Approximate values from a learned model for real and hypothetical materials (not calculations)

RbPd2S3 (R-3m, No. 166) by ML-r2SCAN+rVV10 => spacing of the two lowest CBs 0.47 eV
SiN (P4/nmm) by ML-DFT (r2SCAN) => volume 10.7 Å³/atom
InTaCo2Ir2Zn2 (Cm, No. 8) by ML-DFT (r2SCAN) => cohesive energy with SOC 4.54 eV per atom
Sr2Ta2Al4In3SnW2 (P-4m2, No. 115) by ML-DFT (r2SCAN) => reflectivity at 633 nm 51.8 %